Machine-learning estimates, not calculations

{"compound": "film of P6/mmm BaAg5(11-21) on Fm-3m Cu(110)", "method": "surrogate r²SCAN+rVV10", "work of separation [J/m²]": 2.17}
{"compound": "film of P-6m2 ZrTe(10-10) on R-3m PdCoO2(0001)", "method": "surrogate r²SCAN+rVV10", "work of separation [J/m²]": 2.58}
{"compound": "film of P63/mmc Zr2InN(0001) on Pbca ZnAs(010)", "method": "surrogate r²SCAN+rVV10", "remark": "this method failed a lab check: work of separation", "work of separation [J/m²]": 2.92}
{"compound": "film of Pnma SnS(100) on P-3m1 SrMg2Sb2(10-11)", "method": "surrogate r²SCAN+rVV10", "work of separation [J/m²]": 0.47}
{"compound": "film of P-3m1 MgBr2(0001) on C2221 Y3TaO7(110)", "method": "surrogate r²SCAN+rVV10", "work of separation [J/m²]": 0.32}
{"compound": "film of Fddd TiGe2(111) on Pm-3m BaSnO3(100)", "method": "surrogate r²SCAN+rVV10", "remark": "this method failed a lab check: work of separation", "work of separation [J/m²]": 1.32}
{"compound": "film of I41/amd YPO4(100) on Fm-3m SrF2(111)", "method": "surrogate r²SCAN+rVV10", "work of separation [J/m²]": 1.05}
{"compound": "film of P6/mmm SrAg5(0001) on P-6m2 GaSe(0001)", "method": "surrogate r²SCAN+rVV10", "remark": "this method failed a lab check: work of separation", "work of separation [J/m²]": 0.57}
{"compound": "F-43m NbFeSb(110) on Cmcm CaPtO3(110)", "method": "surrogate r²SCAN+rVV10", "work of separation [J/m²]": 3.43}
{"compound": "film of P63/mcm Zr5Al3C(0001) on Cmcm YGe(001)", "method": "surrogate r²SCAN+rVV10", "work of separation [J/m²]": 2.76}
{"compound": "film of C2/m Nb6C5(11-1) on R-3c TeO3(01-12)", "method": "surrogate r²SCAN+rVV10", "remark": "this method failed a lab check: work of separation", "work of separation [J/m²]": 5.68}
{"compound": "R-3c LaCuO3(10-14) on Fm-3m Ni(110)", "method": "surrogate r²SCAN+rVV10", "work of separation [J/m²]": 3.09}
{"compound": "film of Pm-3m VIr3(111) on Fm-3m PbF2(111)", "method": "surrogate r²SCAN+rVV10", "remark": "this method failed a lab check: work of separation", "work of separation [J/m²]": 1.11}
{"compound": "Zr-terminated orthorhombic perovskite-structured SrZrO3(101) covered by Cu(001)", "method": "surrogate r²SCAN+rVV10", "remark": "this method failed a lab check: a work of adhesion's change between two substrates", "work of separation [J/m²]": 1.32}
{"compound": "film of R-3m PdCoO2(0001) on Fm-3m LiF(100)", "method": "surrogate r²SCAN+rVV10", "remark": "this method failed a lab check: work of separation", "work of separation [J/m²]": 0.85}
{"compound": "Ibam Ti6Ge5(110) on P-31c Ti3O(10-10)", "method": "surrogate r²SCAN+rVV10", "work of separation [J/m²]": 3.55}
{"compound": "Pnma GeSe(100) on P63/mmc AgCoO2(0001)", "method": "surrogate r²SCAN+rVV10", "work of separation [J/m²]": 1.32}
{"compound": "film of I4/m Nb5Te4(110) on Immm RbO(011)", "method": "surrogate r²SCAN+rVV10", "remark": "this method failed a lab check: work of separation", "work of separation [J/m²]": 0.27}
{"compound": "P41212 SiO2(001) on I-42d CuBS2(101)", "method": "surrogate r²SCAN+rVV10", "work of separation [J/m²]": 1.42}
{"compound": "Re(0001) on VN(001) (rock salt structure)", "method": "surrogate r²SCAN+rVV10", "remark": "this method has passed no lab check, and failed one on pairs that react", "work of separation [J/m²]": 2.64}
{"compound": "HfO2(210) (polar orthorhombic hafnia type) covered by In(101)", "method": "surrogate r²SCAN+rVV10", "remark": "this method failed a lab check: a work of adhesion's change between two substrates", "work of separation [J/m²]": 0.78}
{"compound": "film of P6/mmm YbSi2(11-20) on Pm-3m NiAl(110)", "method": "surrogate r²SCAN+rVV10", "work of separation [J/m²]": 2.17}
{"compound": "P63/mmc Ti2InN(0001) on Pm-3m ZrRh3(100)", "method": "surrogate r²SCAN+rVV10", "work of separation [J/m²]": 5.82}
{"compound": "film of P-6m2 WN(10-10) on Pm-3m CoGa(111)", "method": "surrogate r²SCAN+rVV10", "work of separation [J/m²]": 3.14}